| Crystal | Symmetry | Theory | B0 [GPa] |
|---|---|---|---|
| TiNbSi4 | P6/mmm | ML-r2SCAN meta-GGA | 158 |
| Ag6Ni3Be2Ca2Sr | Fmmm | ML-r2SCAN meta-GGA | 77 |
| MgP4Te | P2 | ML-r²SCAN+rVV10 | 34.4 |
| Ca2Au6Zn3 | R-3c | ML-GGA-PBEsol | 98 |
| Ni9Zn2Zr | P3m1 | ML-r2SCAN meta-GGA | 190 |
| Sn4In3AgBa2 | P-4m2 | ML-r2SCAN meta-GGA | 43.4 |
| Ti6B2TeAsSe2 | R-3 | ML-GGA-PBEsol | 130 |
| Ga2NiMgLa | Imm2 | ML-r2SCAN meta-GGA | 76 |
| KCs3S4 | Immm | ML-r²SCAN+rVV10 | 17.2 |
| TiHfScB6 | P-6m2 | ML-r²SCAN+rVV10 | 241 |
| Cu2BaPbTe4 | I-4 | ML-r²SCAN+rVV10 | 40.9 |
| HgAu7TcAs7F48 | P-1 | ML-r²SCAN+rVV10 | 21.1 |